# Estimates from a network trained on simulations for possibly hypothetical materials

Formula & Space group & Functional & Result \\
\hline
intermetallic Rh$_{2}$PtGa & I4/mmm, tetragonal & ML-DFT (r2SCAN) & C$_{66}$ 117.9 GPa \\
Ca6Ba2Zn & P-3 & ML-DFT (r2SCAN) & smallest principal value of unscreened ħω_p 1.62 eV \\